Task: estimate the ML-DFT (r2SCAN) result for Hf5MoAl4 (P4/mmm).
Answer: bandwidth of hyperbolic dispersion 0.000 eV

Task: estimate the ML-DFT (r2SCAN) result for Ta4SiSe (P4/mcc).
Answer: bandwidth of hyperbolic dispersion 0.000 eV

Q: What does ML-DFT (r2SCAN) give for Mg4V4Pd7Pt4 (I-42m)?
A: The bandwidth of hyperbolic dispersion is 0.000 eV.

Q: What does ML-DFT (r2SCAN) give for HfRuGa2 (Cmcm)?
A: The bandwidth of hyperbolic dispersion is 0.000 eV.

Task: estimate the ML-DFT (r2SCAN) result for LaPd5In2 (Immm).
Answer: bandwidth of hyperbolic dispersion 0.000 eV

Q: What does ML-DFT (r2SCAN) give for Sc2Al3NiPt8 (I4/mmm)?
A: The bandwidth of hyperbolic dispersion is 0.000 eV.

Q: What does ML-DFT (r2SCAN) give for YbZnPd2O8 (P2/c)?
A: The bandwidth of hyperbolic dispersion is 0.000 eV.

Q: What does ML-DFT (r2SCAN) give for PrAu2Al3 (P6/mmm)?
A: The bandwidth of hyperbolic dispersion is 0.000 eV.

Q: What does ML-DFT (r2SCAN) give for Ni5Zn3 (Immm)?
A: The bandwidth of hyperbolic dispersion is 0.000 eV.

Q: What does ML-r2SCAN+rVV10 give for AlGe5Te6 (C2/m)?
A: The bandwidth of hyperbolic dispersion is 0.000 eV.

Task: estimate the ML-DFT (r2SCAN) result for YMg15Sc2Pt18 (Cmmm).
Answer: bandwidth of hyperbolic dispersion 0.000 eV

Task: estimate the ML-DFT (r2SCAN) result for LaRh2Ge (P63/mmc).
Answer: bandwidth of hyperbolic dispersion 0.000 eV

Q: What does ML-r2SCAN+rVV10 give for La4BiSb2Te (P2/m)?
A: The bandwidth of hyperbolic dispersion is 0.000 eV.

Task: estimate the ML-DFT (r2SCAN) result for Sr6Zr16In3Ag2Pt12 (P21/m).
Answer: bandwidth of hyperbolic dispersion 0.000 eV

Q: What does ML-DFT (r2SCAN) give for Ac2Be4Pt3 (P-4m2)?
A: The bandwidth of hyperbolic dispersion is 0.000 eV.

Q: What does ML-DFT (r2SCAN) give for CaAl7InPd (P-4m2)?
A: The bandwidth of hyperbolic dispersion is 0.000 eV.

Q: What does ML-DFT (r2SCAN) give for La7Ga3Pd2Au4 (Pc)?
A: The bandwidth of hyperbolic dispersion is 0.000 eV.

Task: estimate the ML-DFT (r2SCAN) result for Ti10Al9Co12Si5 (P3m1).
Answer: bandwidth of hyperbolic dispersion 0.000 eV

Q: What does ML-DFT (r2SCAN) give for Mg4AgIn5 (P4/mmm)?
A: The bandwidth of hyperbolic dispersion is 0.000 eV.

Q: What does ML-DFT (r2SCAN) give for Ca2AuSi3 (P6/mmm)?
A: The bandwidth of hyperbolic dispersion is 0.000 eV.

Task: estimate the ML-DFT (r2SCAN) result for AgCu2Al4 (I4/mmm).
Answer: bandwidth of hyperbolic dispersion 0.000 eV

Q: What does ML-DFT (r2SCAN) give for AgCo3Ge2 (Cmmm)?
A: The bandwidth of hyperbolic dispersion is 0.000 eV.

Task: estimate the ML-DFT (r2SCAN) result for Mg3Co9C2P (P-3m1).
Answer: bandwidth of hyperbolic dispersion 0.000 eV

Q: What does ML-DFT (r2SCAN) give for Sc6AgGa5 (Cmmm)?
A: The bandwidth of hyperbolic dispersion is 0.000 eV.

Q: What does ML-DFT (r2SCAN) give for TiIrPtGa (I-4m2)?
A: The bandwidth of hyperbolic dispersion is 0.000 eV.

Task: estimate the ML-DFT (r2SCAN) result for Sr2Au4In3Ge (P-4m2).
Answer: bandwidth of hyperbolic dispersion 0.000 eV

Task: estimate the ML-DFT (r2SCAN) result for CaCuAl2 (Cmcm).
Answer: bandwidth of hyperbolic dispersion 0.000 eV

Q: What does ML-DFT (r2SCAN) give for Yb2Pd5Ga4 (Fmmm)?
A: The bandwidth of hyperbolic dispersion is 0.000 eV.

Task: estimate the ML-DFT (r2SCAN) result for MgAlGa8FeCo (R3m).
Answer: bandwidth of hyperbolic dispersion 0.000 eV

Q: What does ML-DFT (r2SCAN) give for Mg4Pt5In (P4/mmm)?
A: The bandwidth of hyperbolic dispersion is 0.000 eV.

Task: estimate the ML-r2SCAN+U result for NiPdO2 (R-3m).
Answer: bandwidth of hyperbolic dispersion 0.001 eV

Task: estimate the ML-DFT (r2SCAN) result for La2PtZn (P21/m).
Answer: bandwidth of hyperbolic dispersion 0.000 eV